Properties predicted by machine learning for possibly hypothetical materials (not calculations)

ML-r²SCAN and HSE06 gives Gd2Hf2O7 (P1) a largest shear d of 12.0 pC/N.

ML-DFT (r2SCAN) predicts that Sn₃C₃Se (P6̄m2) has a largest shear d of 4.4 pC/N.

ML-DFT (r2SCAN) predicts that InAsN₄ (Pnc2) has a largest shear d of 17.6 pC/N.

ML-DFT (r2SCAN) predicts that Sb10Mo3O24 (C2) has a largest shear d of 12.1 pC/N.

ML-r²SCAN+rVV10 and r²SCAN predicts that BeAgSnP4 (P212121) has a largest shear d of 2.10 pC/N.

ML-DFT (r2SCAN) gives MgAgAs-type ErPdSb a largest shear d of 6.6 pC/N.

ML-r²SCAN+rVV10 and r²SCAN gives CdAlSbTe (R3m) a largest shear d of 2.01 pC/N.

ML-r²SCAN+rVV10 and r²SCAN gives Ba₂Ca₂BiSbSe (I4mm) a largest shear d of 1.87 pC/N.

ML-DFT (r2SCAN) predicts that BiNbO4 (Pnc2) has a largest shear d of 130 pC/N.

ML-r²SCAN+rVV10 and r²SCAN predicts that Te2SeO7 (Pmn21) has a largest shear d of 20.6 pC/N.

ML-r²SCAN+U and HSE06 predicts that CdV₃O₈ (P1) has a largest shear d of 19.0 pC/N.

ML-DFT (r2SCAN) gives CdFeON (Pca21) a largest shear d of 17.1 pC/N.